{"formula": "Sc₂IrS₆", "sg": "P3̄1m", "xc": "ML-DFT (r2SCAN)", "shear modulus [GPa]": 16.3}
{"formula": "CaAs₁₀O₁₈", "sg": "Amm2", "xc": "ML-DFT (r2SCAN)", "estimated band gap [eV]": 3.71}
{"formula": "HfIr₃ contact on GaN(101̄0)", "xc": "ML-r²SCAN with HSE06 band edges", "remark": "this method failed a lab check", "electron barrier [eV]": 1.14}
{"formula": "glassy InSnGaOx (In:Sn:Ga = 83:12:5)", "xc": "ML-DFT (r2SCAN)", "remark": "a learned potential made the glass", "static dielectric constant": 15.9}
{"formula": "ZrSi₂ contact on AlGaN₂(0001̄)", "xc": "ML-DFT (r2SCAN)", "interface energy [J/m²]": 0.45}
{"formula": "MgCuCoPt", "sg": "I-4m2", "xc": "ML-DFT (r2SCAN)", "plasma frequency [eV]": 5.41}
{"formula": "Cu2In2SeS3", "sg": "C2", "case": "P on S's site", "xc": "ML-DD-RSH-CAM", "remark": "further charges may be stable", "transition level above valence band (0/-1) [eV]": 0.87}
{"formula": "Rb4NaInBr6", "sg": "P1", "xc": "ML-r²SCAN+rVV10", "hole mass [m_e]": 5.7}